Learned estimates of DFT results for materials that may not exist (not first-principles results).

CuGa (P63/mmc) | ML-r2SCAN | plasma energy: 8.45 eV
Cu<sub>4</sub>PtPd<sub>2</sub> (R-3m) | ML-r2SCAN | plasma energy: 6.05 eV
MoInS<sub>2</sub> (P6<sub>3</sub>/mmc) | ML-r²SCAN+rVV10 | plasma energy: 4.00 eV
Cr<sub>8</sub>V<sub>3</sub>Ti (P3m1) | ML-r2SCAN | plasma energy: 3.16 eV
PdAg<sub>3</sub>CaBa (P4<sub>1</sub>2<sub>1</sub>2) | ML-r2SCAN | plasma energy: 3.25 eV
Cr<sub>3</sub>RuS<sub>6</sub> (P-1) | ML-r2SCAN | plasma energy: 0.71 eV
Ga<sub>2</sub>MgCa<sub>7</sub> (I4/mmm) | ML-r2SCAN | plasma energy: 2.36 eV
Y4TeS3 (P63/mmc) | ML-r2SCAN | plasma energy: 2.61 eV
Rh<sub>2</sub>TaNi (P4/mmm) | ML-r2SCAN | plasma energy: 4.07 eV
CaCuGe11 (C2/m) | ML-r2SCAN | plasma energy: 3.37 eV
ZnY<sub>2</sub>Sr<sub>2</sub>SiGe<sub>4</sub> (P4/mbm) | ML-r2SCAN | plasma energy: 2.82 eV
IrPt7Si2 (Pmm2) | ML-r2SCAN | plasma energy: 4.33 eV
Pt<sub>4</sub>MgPd<sub>5</sub> (P4/mmm) | ML-r2SCAN | plasma energy: 5.76 eV
GaSr<sub>3</sub>Y (R-3) | ML-r²SCAN+rVV10 | plasma energy: 1.43 eV
ordered Sr<sub>2.5</sub>Ca<sub>0.5</sub>Zn<sub>2</sub> (P4/mmm) | ML-r2SCAN | plasma energy: 3.89 eV
Ni<sub>3</sub>Zn<sub>6</sub>Al<sub>5</sub>Sc (Pmmm) | ML-r2SCAN | plasma energy: 4.50 eV
Hf2Nb6Ge3AuC4 (P4mm) | ML-r2SCAN | plasma energy: 3.20 eV
Al<sub>6</sub>Ga<sub>5</sub> (C2/m) | ML-r2SCAN | plasma energy: 8.91 eV
ordered Sr<sub>0.5</sub>Ca<sub>0.5</sub>V<sub>2</sub>AsP (P4/nmm) | ML-r2SCAN | plasma energy: 2.71 eV
ZrV2Ru3 (P4/mmm) | ML-r2SCAN | plasma energy: 3.92 eV
Mg<sub>4</sub>Y<sub>3</sub>La (P4/mmm) | ML-r2SCAN | plasma energy: 2.82 eV
Ni<sub>8</sub>Co<sub>4</sub>UEr<sub>2</sub>B<sub>12</sub> (R3m) | ML-r2SCAN | plasma energy: 1.59 eV
Fe<sub>5</sub>Nb<sub>2</sub>Zr (Fd-3m) | ML-r2SCAN | plasma energy: 2.95 eV
Y<sub>3</sub>Ni<sub>4</sub>GeRu<sub>7</sub>Pb (R3m) | ML-r2SCAN | plasma energy: 2.54 eV